Learned estimates of DFT results for real and hypothetical materials (not calculations).

We ran ML-r2SCAN on a (10-10) slab of hexagonal Y₃Mg₃RhGa₂ (P-62m) and found that its surface energy σ is 1.2 J/m^2.
We ran ML-r2SCAN+rVV10 on the (100) surface of Zr3Si2S (Pmmn) and found that its surface energy σ is 1.5 J/m^2.
We ran ML-r2SCAN+rVV10 on a (0001) slab of hexagonal Na₆CoSe₄ (P6₃mc) and found that its surface energy σ is 0.4 J/m^2.
When a (111) slab of cubic Al₂Sn₂Pt (Pm-3) is calculated with ML-PBEsol, the surface energy σ is 0.8 J/m^2.
When the (001) surface of AgMg3 (Pmm2) is calculated with ML-r2SCAN, the surface energy σ is 0.8 J/m^2.
We ran ML-r2SCAN on a (010) slab of orthorhombic Sc₃PbS (Cmcm) and found that its surface energy σ is 1.1 J/m^2.
We ran ML-r2SCAN on a (01-12) slab of trigonal PtCu₅Zn₆ (P-3m1) and found that its surface energy σ is 1.3 J/m^2.
When the (11-20) surface of YSCl (R3m) is calculated with ML-r2SCAN+rVV10, the surface energy σ is 0.7 J/m^2.
When a (101) slab of orthorhombic ZrTaB₄ (Immm) is calculated with ML-r2SCAN, the surface energy σ is 2.8 J/m^2.
When the (001) surface of Y8BiMn7O24 (P-1) is calculated with ML-r2SCAN+U+rVV10, the surface energy σ is 1.4 J/m^2.
We ran ML-r2SCAN on the (110) surface of CrRh6Ir (P4/mmm) and found that its surface energy σ is 2.6 J/m^2.
When a (100) slab of orthorhombic CaGa₂S₃ (Pnnm) is calculated with ML-r2SCAN+rVV10, the surface energy σ is 0.7 J/m^2.
When the (103) surface of BaCdSb2 (I4/mmm) is calculated with ML-r2SCAN, the surface energy σ is 0.5 J/m^2.
We ran ML-r2SCAN on a (0001) slab of hexagonal ErCu₄Al (P-6m2) and found that its surface energy σ is 1.7 J/m^2.
When a (20-1) slab of monoclinic TaW₂N₅ (C2/m) is calculated with ML-r2SCAN, the surface energy σ is 0.9 J/m^2.
When a (010) slab of orthorhombic BaMgMoO₅ (P2₁2₁2₁) is calculated with ML-r2SCAN, the surface energy σ is 0.6 J/m^2.